Rough figures, taken from calculations and perturbed at random

According to approximate HSE06, La on Hf's site next to a vacancy of O in HfSiO4 (I41/amd) has a pairing energy (Fermi level at the valence band maximum, positive = bound) of 0.81 eV.

According to approximate r2SCAN, Hf interstitial migration in ordered Si0.5Ge0.5 (F-43m, cubic) (ordered zinc-blende, singly positive, unpaired electrons: 3) (remark: If the spin changes on the way, to 1 unpaired electrons, the barrier in r2SCAN could be as low as 1.88 eV; If the spin changes on the way, to 1 unpaired electrons, the barrier in HSE06 could be as low as 1.95 eV) has a migration barrier for 3D diffusion of 1.89 eV.

According to approximate HSE06, Be on Ga's site next to Mg on Ga's site in zinc-blende GaAs (F-43m) has a pairing energy (Fermi level at the valence band maximum, positive = bound) of -0.58 eV.

At the approximate HSE06 level, the Sn_Si–Au_Si complex in Si shows an E(+1/0) - E_VBM of 0.53 eV.

At the approximate HSE06 level, the Cu_i–Zr_Hf complex in monoclinic HfO2 shows a pairing energy (Zr_Hf^{×} + Cu_i′ → (Zr_Hf–Cu_i)′, positive = bound) of -0.02 eV.

At the approximate r2SCAN level, Y-vacancy-assisted migration of Y-site Hf in Y2O3 (Ia-3, cubic) (bixbyite, doubly negative) shows a migration barrier for 3D diffusion of 3.51 eV.

According to approximate r2SCAN, Ta interstitial migration in Si2N2O (Cmc21, orthorhombic) (orthorhombic, doubly positive, unpaired electrons: 3) has an energy barrier for migration along [0 0 1] of 0.77 eV.

According to approximate r2SCAN, Mn interstitial migration in GaSb (singly positive, unpaired electrons: 4) has a migration barrier for 3D diffusion of 0.32 eV.